ML-r²SCAN with HSE06 band edges predicts that the point defect C_O in lithium orthoantimonate (P2/c, No. 13) (remark: further charges may be stable) has a (-1/0) CTL above the VBM of 3.21 eV.

ML-r²SCAN with HSE06 band edges predicts that the point defect V_O in neodymium oxide (Ia-3, No. 206) (remark: further charges may be stable; 4f levels left out) has a (-1/0) CTL above the VBM of 4.84 eV.

ML-r²SCAN+rVV10 with HSE06 band edges gives the point defect W_Nb in Ag3NbS4 (P-43m, No. 215) (remark: further charges may be stable) a (-1/0) CTL above the VBM of 2.38 eV.

ML-HSE gives the point defect O_i in NiSc2O4 (P21, No. 4) (remark: further charges may be stable) a (-1/0) CTL above the VBM of 1.85 eV.

ML-HSE predicts that N on Te's site in ZnBe3Te4 (P-43m) (remark: further charges may be stable) has a (-1/0) CTL above the VBM of 0.08 eV.

ML-DD-RSH-CAM predicts that a Nd-on-Ni antisite in AlNiNd3S7 (No. 173) (remark: further charges may be stable; 4f levels left out) has a (-1/0) CTL above the VBM of 2.92 eV.

ML-r²SCAN with HSE06 band edges gives S on Cl's site in BaCo3Cl8 (Pm-3m) (remark: further charges may be stable) a (-1/0) CTL above the VBM of 2.10 eV.

ML-r²SCAN+rVV10 with HSE06 band edges predicts that the point defect N_S in KCuS (Pnma, No. 62) (remark: further charges may be stable) has a (-1/0) CTL above the VBM of 1.98 eV.

ML-HSE gives Ge on As's site in SiAs2 (Pbam) (remark: further charges may be stable) a (-1/0) CTL above the VBM of 0.49 eV.

ML-HSE gives Th vacancy in CsAgThTe3 (Cmcm) (remark: further charges may be stable) a (-1/0) CTL above the VBM of 0.57 eV.

ML-HSE gives the point defect Pd_Sr in Sr2PO3N (Pnma, No. 62) (remark: further charges may be stable) a (-1/0) CTL above the VBM of 2.21 eV.

ML-r²SCAN with HSE06 band edges predicts that the point defect V_Cu in copper niobium selenide (P-43m, No. 215) (remark: further charges may be stable) has a (-1/0) CTL above the VBM of 0.14 eV.

ML-r²SCAN+rVV10 with HSE06 band edges predicts that the point defect V_Bi in BiTe2 (C2/m, No. 12) (remark: further charges may be stable) has a (-1/0) CTL above the VBM of 0.05 eV.

ML-r²SCAN with HSE06 band edges predicts that the point defect Sn_Bi in Bi(BF4)3 (P63/m, No. 176) (remark: further charges may be stable) has a (-1/0) CTL above the VBM of 3.89 eV.

ML-r²SCAN with HSE06 band edges predicts that the point defect Li_Ca in Zn2CaMoO6 (P21/c, No. 14) (remark: further charges may be stable) has a (-1/0) CTL above the VBM of 0.94 eV.

ML-HSE predicts that Na on Sc's site in Sc2(CN2)3 (R-3c) (remark: further charges may be stable) has a (-1/0) CTL above the VBM of 0.86 eV.